Estimated by a model fitted to DFT

Crystal, Theory, Separation work [J m⁻²]
P63/mmc Zr(0001) on Fm-3m NbC(100), ML-predicted r²SCAN+rVV10, 3.5
I4/mmm In(101) on Fm-3m ThP(100), ML-predicted r²SCAN+rVV10, 1.19
cubic Li2S(111)/orthorhombic Cs2Se3(110) stack, ML-predicted r²SCAN+rVV10, 0.27
cubic NaCl(100)/tetragonal ZnGeP2(100) stack, ML-predicted r²SCAN+rVV10, 0.24